Calculated results with some random noise added

Within approximate HSE06, a complex of a Sc atom occupying a Hf site and a H interstitial in HfO2 (Pca21) is found to have an energy gain upon Sc_Hf(-1) + H_i(+1) → Sc_Hf–H_i(0) of 0.49 eV.